Values estimated by a neural network for materials that may not exist.

When chromium on the tin site in tetragonal SnGe₃CO₉ (I4̄) is calculated with an ML model of the study of a defect (r²SCAN, against HSE06's band edges, with one trapped carrier's self-interaction removed) (remark: further charges may be stable), the defect formation energy at mid-gap under the most favorable growth conditions is 1.40 eV.

We ran ML-r²SCAN+D4 on the (001) surface plane of monoclinic MgTe₆Se₃S₂I₈ (P2₁) and found that its surface energy γ is 0.12 J m-2.

We ran ML-r²SCAN+rVV10 on (Sn₀.₅₁Ge₀.₄₉)O₂ glass (remark: a learned potential made the glass) and found that its tensile modulus is 88 GPa.

We ran ML-r²SCAN+rVV10 on tetragonal ordered Hf₀.₅Zr₀.₅CoSb (P4̄m2) and found that its compression modulus is 152 GPa.

We ran ML-r2SCAN on non-crystalline iron-barium-lutetium-hafnium (57 at.% Fe, 25 at.% Ba, 15 at.% Lu and 3 at.% Hf) (remark: a learned potential made the glass; the modulus is about 15% above a fully relaxed glass's) and found that its tensile modulus is 35.0 GPa.

We ran ML-HSE06 on monoclinic Ag₂ScInS₄ (P2/m) and found that its estimated band gap is 1.23 eV.

When tetragonal Y₁₈Ag₂Bi₃Te₁₄S (P4/mmm) is calculated with ML-r2SCAN, the estimated band gap is 0.00 eV.

We ran ML-r2SCAN on orthorhombic Ti₂TaSi₆ (C222) and found that its estimated band gap is 0.00 eV.

When LaN(100) contacted by NbRu(101) is calculated with ML-r²SCAN+rVV10 with HSE06 band edges (remark: this method failed a lab check), the φBn is -0.48 eV.

When silicon-arsenic-antimony glass (32 at.% Si, 8 at.% As and 60 at.% Sb) is calculated with ML-r²SCAN+rVV10 (remark: a learned potential made the glass), the mass density is 5.22 g/cm³.

We ran ML-r2SCAN on rhombohedral La₆IrRu₂Au (R3) and found that its plasma energy is 2.13 eV.

When tetragonal CuMgInTe₃ (P4̄) is calculated with ML-r2SCAN, the shear modulus is 18.0 GPa.

When strontium vacancy migration in monoclinic SrGe₂O₄ (P2₁/c) (ion charge: 2, path: the easiest) is calculated with ML-HSE06 on a learned potential's paths, the activation barrier for hopping is 1.71 eV.

When the (011̄1) surface plane of trigonal Ca₂Ga₂Se₂S₃ (P3̄m1) (from the bulk band edges) is calculated with ML-HSE06, the ionization potential (IP) is 5.67 eV.

When P42/mnm IrO2(100) on Pm-3m KMgF3(100) is calculated with ML-r²SCAN+rVV10 with HSE06 band edges (remark: this method failed a lab check), the φBn is 4.58 eV.

We ran ML-r2SCAN on ScZn2Ga (Cmcm) and found that its plasma energy is 4.48 eV.